Machine-learning estimates, not calculations

ML-r²SCAN+rVV10 predicts that orthorhombic Sn<sub>2</sub>S<sub>3</sub> (001) deposited on stannite-type Ag<sub>2</sub>ZnSnS<sub>4</sub> (110) has a work of separation of 0.32 J/m².
ML-r²SCAN+rVV10 predicts that Pm-3m BaSnO3(110) on P-3m1 Ba3MgNb2O9(11-20) has a work of separation of 2.42 J/m².
ML-r²SCAN+rVV10 predicts that B2 NdCd (100) deposited on hexagonal Ta<sub>2</sub>GaC (0001) has a work of separation of 3.21 J/m².
ML-r²SCAN+rVV10 predicts that cubic RuAl (111) deposited on hexagonal TaB<sub>2</sub> (0001) has a work of separation of 5.29 J/m².
ML-r²SCAN+rVV10 predicts that Fm-3m Cu(111) on Pnnm CaBr2(010) (remark: this method failed a lab check: work of separation) has a work of separation of 0.48 J/m².
ML-r²SCAN+rVV10 predicts that orthorhombic PtGe<sub>2</sub> (110) deposited on tetragonal WB (001) has a work of separation of 1.98 J/m².
ML-r²SCAN+rVV10 gives orthorhombic Mo<sub>2</sub>C (010) deposited on hexagonal close-packed Os (0001) a work of separation of 5.37 J/m².
ML-r²SCAN+rVV10 gives hexagonal Ti (0001) deposited on tetragonal YB<sub>4</sub> (110) a work of separation of 4.54 J/m².
ML-r²SCAN+rVV10 predicts that tetragonal ZnSnP<sub>2</sub> (110) deposited on cubic PbF<sub>2</sub> (110) has a work of separation of 0.89 J/m².
ML-r²SCAN+rVV10 gives Fm-3m HfO2(110) on R-3c Fe2O3(01-12) a work of separation of 2.01 J/m².
ML-r²SCAN+rVV10 predicts that tetragonal CrO<sub>2</sub> (100) deposited on tetragonal AgInS<sub>2</sub> (101) (remark: this method failed a lab check: work of separation) has a work of separation of 0.89 J/m².
ML-r²SCAN+rVV10 gives a film of LaCrO₃ (110) on LiBr (100) a work of separation of 0.45 J/m².
ML-r²SCAN+rVV10 predicts that orthorhombic TiGe<sub>2</sub> (001) deposited on fcc Cu (100) has a work of separation of 2.86 J/m².
ML-r²SCAN+rVV10 gives P63/mmc BN(0001) on I4/mmm Ba2PbO4(001) a work of separation of 0.4 J/m².
ML-r²SCAN+rVV10 gives P-31m Ta2N(11-2-1) on Pnnm CuSe2(010) a work of separation of 2.78 J/m².
ML-r²SCAN+rVV10 predicts that Cmcm ZrSi2(021) on R-3m RbNdS2(10-14) (remark: this method failed a lab check: work of separation) has a work of separation of 0.58 J/m².
ML-r²SCAN+rVV10 gives t-HfO<sub>2</sub> (001) deposited on rhombohedral NiCl<sub>2</sub> (0001) a work of separation of 0.23 J/m².
ML-r²SCAN+rVV10 gives α-Th (111) deposited on hexagonal TaB<sub>2</sub> (0001) a work of separation of 4.09 J/m².
ML-r²SCAN+rVV10 predicts that cubic YZn (100) deposited on tetragonal AgYTe<sub>2</sub> (001) (remark: this method failed a lab check: work of separation) has a work of separation of 1.33 J/m².
ML-r²SCAN+rVV10 predicts that hexagonal AlB<sub>2</sub> (10-12) deposited on orthorhombic Zn<sub>2</sub>SnO<sub>4</sub> (100) [spinel (110)] (remark: this method failed a lab check: work of separation) has a work of separation of 2.16 J/m².
ML-r²SCAN+rVV10 gives a CuZn (110) coating on TiC (001) (rock salt structure) (remark: this method has passed no lab check, and failed one on pairs that react) a work of separation of 2.26 J/m².
ML-r²SCAN+rVV10 gives full-Heusler Co<sub>2</sub>FeAl (110) deposited on cubic MgAg (100) a work of separation of 2.56 J/m².
ML-r²SCAN+rVV10 predicts that a film of Rb₂TeCl₆ (100) on Ag₂BaSnSe₄ (001) has a work of separation of 0.37 J/m².
ML-r²SCAN+rVV10 gives Fd-3m MgAl2O4(110) on Pnma SrZrO3(001) a work of separation of 2.7 J/m².
ML-r²SCAN+rVV10 gives Im-3m W(110) on P63/mmc SrCuAs(10-10) (remark: this method failed a lab check: work of separation) a work of separation of 2.07 J/m².
ML-r²SCAN+rVV10 predicts that tetragonal Zr<sub>3</sub>Si (100) deposited on tetragonal Sr<sub>4</sub>As<sub>2</sub>O (001) (remark: this method failed a lab check: work of separation) has a work of separation of 1.4 J/m².
ML-r²SCAN+rVV10 gives rhombohedral RbSmS<sub>2</sub> (10-14) deposited on rhombohedral RbTmS<sub>2</sub> (10-14) a work of separation of 0.99 J/m².
ML-r²SCAN+rVV10 gives tetragonal Bi<sub>2</sub>O<sub>2</sub>Te (101) deposited on CrVO4-type InVO<sub>4</sub> (010) a work of separation of 0.6 J/m².
ML-r²SCAN+rVV10 predicts that cubic HoTl (100) deposited on tetragonal CuInS<sub>2</sub> (110) (remark: this method failed a lab check: work of separation) has a work of separation of 2.5 J/m².
ML-r²SCAN+rVV10 predicts that Pm-3m LuPd(110) on Pm-3n Mo3Si(100) has a work of separation of 3.43 J/m².
ML-r²SCAN+rVV10 predicts that Fe2P-type Pd<sub>2</sub>Si (0001) deposited on hexagonal Mg (0001) has a work of separation of 2.67 J/m².
ML-r²SCAN+rVV10 predicts that orthorhombic SrSn (001) deposited on monoclinic ScTaO<sub>4</sub> (010) (remark: this method failed a lab check: work of separation) has a work of separation of 0.66 J/m².